Surrogate-model predictions

formula & functional & remark & W_sep [J/m2] \\
\hline
hexagonal C(0001) deposited on cubic LaZn(110) & ML-r²SCAN+rVV10 & - & 0.94 \\
hexagonal GaN(0001)A deposited on β-Zr2N2S(0001) & ML-r²SCAN+rVV10 & - & 3.02 \\
R-3m CaCN2(01-12) on R-3m CuGaO2(01-12) & ML-r²SCAN+rVV10 & - & 0.76 \\
CrB-type NiB(010) deposited on hexagonal TiB2(0001) & ML-r²SCAN+rVV10 & - & 5.17 \\
Pm-3m ZrRu(100) on Fm-3m Pd(110) & ML-r²SCAN+rVV10 & - & 5.03 \\
cubic LaSn3(111) deposited on hexagonal Zr(10-11) & ML-r²SCAN+rVV10 & - & 2.77 \\
Na2O(110) covered by AgMg(110) & ML-r²SCAN+rVV10 & this method failed a lab check: a work of adhesion's change between two substrates & 1.14 \\
cubic YH2(110) deposited on tetragonal ZrS(001) & ML-r²SCAN+rVV10 & - & 1.35 \\
F-43m AgI(110) on P31c Si3N4(10-10) & ML-r²SCAN+rVV10 & - & 0.52 \\
3C-Ag(110) deposited on hexagonal Mg(0001) & ML-r²SCAN+rVV10 & - & 1.77 \\
Pd(111) on CoSi2(111) (fluorite structure) & ML-r²SCAN+rVV10 & this method has passed no lab check, and failed one on pairs that react & 4.28 \\
P63/mmc Ru(0001) on P63/mmc Mo2GaC(0001) & ML-r²SCAN+rVV10 & - & 5.75 \\
B3 AlSb(100) deposited on cubic Li2Se(110) & ML-r²SCAN+rVV10 & - & 0.59 \\
face-centered cubic Th(100) deposited on orthorhombic WP2(010) & ML-r²SCAN+rVV10 & - & 3.05 \\
face-centered cubic Al(100) deposited on orthorhombic Ag2SO4(011) & ML-r²SCAN+rVV10 & this method failed a lab check: work of separation & 1.59 \\
I-42d CuGaS2(110) on Pnma GdAlO3(001) & ML-r²SCAN+rVV10 & - & 1.44 \\
tetragonal AlInAs2(001) [zincblende (100)] deposited on tetragonal AgGaS2(101) & ML-r²SCAN+rVV10 & - & 0.85 \\
monoclinic Ta2O5(100) deposited on cubic Rb2O(111) & ML-r²SCAN+rVV10 & - & 0.56 \\
Fm-3m InTe(110) on Im-3m Na(100) & ML-r²SCAN+rVV10 & - & 1.12 \\
orthorhombic Cu3Ge(100) deposited on cubic ZrRu(111) & ML-r²SCAN+rVV10 & - & 3.66 \\
Fm-3m PtSn2(110) on F-43m InSb(110) & ML-r²SCAN+rVV10 & this method failed a lab check: work of separation & 1.02 \\
Fm-3m Rh(100) on Pa-3 MgTe2(100) & ML-r²SCAN+rVV10 & this method failed a lab check: work of separation & 2.36 \\
L12 NbRh3(100) deposited on tetragonal NbPd3(001) & ML-r²SCAN+rVV10 & - & 6.28 \\
Fm-3m PrH2(110) on Pnma IrSi(010) & ML-r²SCAN+rVV10 & - & 2.33 \\
P63/mmc Ta4AlC3(0001) on F-43m YNiSb(100) & ML-r²SCAN+rVV10 & this method failed a lab check: work of separation & 2.87 \\
rhombohedral B13C2(0001) deposited on cubic Ar(111) & ML-r²SCAN+rVV10 & this method failed a lab check: work of separation & 0.18 \\
monoclinic Ga2Se3(010) deposited on cubic Ge(100) & ML-r²SCAN+rVV10 & - & 0.9 \\
tetragonal MnIr(110) deposited on rhombohedral RbTmS2(10-11) & ML-r²SCAN+rVV10 & this method failed a lab check: work of separation & 1.23 \\
P63/mmc Dy(0001) on Pm-3m YMg(111) & ML-r²SCAN+rVV10 & - & 2.03 \\
Pmn21 TaIrTe4(001) on I4/mmm TiAl3(101) & ML-r²SCAN+rVV10 & - & 1.07 \\
orthorhombic Cu3Sn(100) deposited on hexagonal Tm(0001) & ML-r²SCAN+rVV10 & - & 2.98 \\
CdI2-type PdTe2(0001) deposited on cubic Ir(110) & ML-r²SCAN+rVV10 & - & 2.69 \\